Predictions of a model fitted to DFT for real and hypothetical materials:

Within ML-r²SCAN, Ra4AgAuO6 (space group Cmcm) is found to have a clamped-ion permittivity ε$_∞$ computed with the r2SCAN functional of 4.89.
C$_4$H$_2$O$_2$SCl$_2$ (space group C2/c, #15) was studied in ML-HSE06, where its high-frequency dielectric constant ε$_∞$ equals 3.00.